Zn2CuSi3Pt3 (space group Amm2, #38) by ML-r²SCAN → transverse elastic wave velocity v_t 2.11 km s⁻¹
YS2 (space group C2/m, #12) by ML-r²SCAN → F_vib including zero-point energy at 600 K -121 meV atom⁻¹
YZr2Be2Ga3Cu (space group P-1) by ML-r²SCAN → spin polarization of the current 10 %
ThV2O7 (space group Cmmm, #65) by ML-r2SCAN+U shifted to the HSE06 gap → direct absorption onset at α = 10 μm⁻¹ 4.84 eV
Li2PbF4 (space group I41/amd) by ML-r2SCAN shifted to the HSE06 gap → refractive index n in the crystallographic c direction at λ = 589 nm 1.68
CaNi2O(PO4)2 (space group Pnma) by ML-r2SCAN+U and HSE06 → elastic stiffness C12 56 GPa
BaHf4Cu2Pd (space group Cmcm, #63) by ML-r²SCAN → Poisson's ratio ν 0.315
In6NiFe5 (space group Cmmm, #65) by ML-r²SCAN → elastic stiffness C13 74 GPa